Rough figures, taken from calculations and perturbed at random.

Next is diffusion of the O$_{\mathrm{N}}$-V$_{\mathrm{N}}$ complex in zinc-blende boron nitride (q = +2) (remark: The guest and the vacancy have formal charges of one sign, so they may repel, and be kept together only by the definition), where approximate DFT-r2SCAN puts the highest transition-state energy among solute hops at about 5.83 eV.
The highest transition-state energy among solute hops that approximate DFT-r2SCAN assigns to Y migration by the vacancy mechanism in Ga2O3 (C2/m, β-phase, on Ga's site, paired with a vacancy of Ga, charge -3) (remark: r2SCAN's barrier changed by +0.34 eV from the smaller supercell to the larger, so it may not be converged in the cell's size; In r2SCAN a form with the empty site further from the guest, or the host further rearranged, lies up to 0.2 eV below the lowest compact form) is about 0.88 eV.
Within approximate DFT-r2SCAN, the highest transition-state energy among solute hops for diffusion of the Pd$_{\mathrm{Cu}}$-V$_{\mathrm{Cu}}$ complex in fcc copper comes to 0.50 eV.
For a system consisting of Al migration by the vacancy mechanism in C (Fd-3m, diamond-cubic, on C's site, paired with a vacancy of C, charge -2, unpaired electrons: 1) (remark: The r2SCAN search in the smaller supercell gave a path whose top lies 0.2 eV above this path's highest saddle in that same cell), the approximate DFT-HSE06 highest transition-state energy among solute hops is about 7.32 eV.
For diffusion of the Si$_{\mathrm{Al}}$-V$_{\mathrm{Al}}$ complex in θ-alumina (q = -2), the approximate DFT-r2SCAN highest transition-state energy among solute hops is 3.1 eV.
In the case of diffusion of the F$_{\mathrm{N}}$-V$_{\mathrm{N}}$ complex in WC-type tantalum nitride, the highest transition-state energy among solute hops from approximate DFT-r2SCAN is about 1.47 eV.
According to approximate DFT-r2SCAN, the highest transition-state energy among solute hops for diffusion of the Se$_{\mathrm{S}}$-V$_{\mathrm{S}}$ complex in zinc-blende ZnS (q = +2) equals 1.2 eV.
The short answer is that the approximate DFT-HSE06 highest transition-state energy among solute hops for diffusion of the As$_{\mathrm{N}}$-V$_{\mathrm{N}}$ complex in zinc-blende boron nitride (q = +1) is about 4.80 eV.
